Compound; Space group; System; Theory; Remark; Result
Al(100) [Fm-3m]/Ti5Si3(0001) [P63/mcm] stack; -; -; ML-r²SCAN+rVV10; this method failed a lab check; W_sep 3.1 J/m2
Ni4YbB; No. 191; -; ML-DFT (r2SCAN); -; electron-phonon resistivity at 300 K 20 μΩ·cm
KCl(100) [Fm-3m]/NiF2(110) [P42/mnm] heterojunction; -; -; ML-r²SCAN+rVV10 with HSE06 band edges; -; VBO (KCl − NiF2) 0.6 eV
ReMo4WO16; P1; -; ML-DFT (r2SCAN); without LO-TO splitting; highest phonon wavenumber at q = 0 (without LO–TO splitting) 962 cm⁻¹
NiMgAs2O7; No. 2; -; ML-r²SCAN+U and HSE06; -; static dielectric constant 8
film of a-Ba0.9Lu0.1O1.05 on GaN; -; -; ML-r²SCAN with hybrid band edges; "a learned potential made the glass; this method failed a lab check"; conduction band offset (Ba0.9Lu0.1O1.05 relative to GaN) 0.8 eV
MnSrCaTe3; No. 62; -; ML-r²SCAN+rVV10; -; hole effective mass 1.8 m0
Sc3PO2; C2/c; -; ML-DFT-PBEsol; -; shear modulus 80 GPa
Pb6Bi4FeAl3O6; No. 173; -; ML-r²SCANh; -; predicted band gap E_g 0.6 eV
CaZrO3/CaHfO3 interface on a (001) BaTiO3 substrate; -; -; an ML model of a dielectric-dependent hybrid + SOC; this method failed a lab check; VBO (CaZrO3 − CaHfO3) -0.1 eV
MoNpRbO6; No. 12; -; ML-DFT (r2SCAN); -; ΔE_f -2.6 eV per atom
LaInS3; P21/m; -; ML-r²SCAN+rVV10; without LO-TO splitting; highest phonon wavenumber at q = 0 (without LO–TO splitting) 355 cm⁻¹
Y8Ge3Ru3C; Cmmm; -; ML-DFT (r2SCAN); -; shear modulus 43 GPa
MgCd3S4; P-43m; S on Cd's site; ML-hybrid DFT (HSE06); further charges may be stable; (+/0) defect level above the top of the valence band 0.9 eV
Ga3Ir2Sr (101) surface; No. 42; -; ML-DFT (r2SCAN); -; surface energy per unit area 1.2 J/m2
Pd; No. 225; Ba at infinite dilution; ML-DFT (r2SCAN); -; solution energy referenced to the solute's elemental chemical potential 0.6 eV